Calculated results with some random noise added

α-Al2O3, Ca_Al-V_Al pair | approximate HSE06 (remark: Ca_Al–v_Al(+1) can rearrange into a lower defect; a lower state of Ca_Al–v_Al(+1) may be missing; Ca_Al–v_Al(0) can rearrange into a lower defect; Ca_Al–v_Al can rearrange into a lower defect) | E(+1/0) − E_VBM 1.15 eV